# Neural-network predictions for materials that may not exist (not first-principles results)

junction between Ba0.5Sr0.5Zr0.25Ti0.75O3 and KTaxSb1−xO3 (x = 0.5) on SrTiO3(001); an ML model of a dielectric-dependent hybrid+SOC (remark: this method failed a lab check); E_v(Ba0.5Sr0.5Zr0.25Ti0.75O3) - E_v(KTa0.5Sb0.5O3) 0.76 eV
junction between β-AlGaO3 and β-(AlxGa1−x)2O3 (x = 0.75) on β-In0.25Ga1.75O3(010); an ML model of a dielectric-dependent hybrid+SOC (remark: this method failed a lab check); E_v(β-AlGaO3) - E_v(β-Al1.5Ga0.5O3) 0.14 eV
junction between CaxPb1−xHfO3 (x = 0.5) and LaxBi1−xScO3 (x = 0.5) on Ba0.5Sr0.5Hf0.25Sn0.75O3(001); an ML model of a dielectric-dependent hybrid+SOC (remark: this method failed a lab check); E_v(Ca0.5Pb0.5HfO3) - E_v(La0.5Bi0.5ScO3) 0.21 eV
junction between LaGaxY1−xO3 (x = 0.25) and BaxSr1−xZrO3 (x = 0.5) on PbZr0.25Ge0.75O3(001); an ML model of a dielectric-dependent hybrid+SOC (remark: this method failed a lab check); E_v(LaGa0.25Y0.75O3) - E_v(Ba0.5Sr0.5ZrO3) 0.47 eV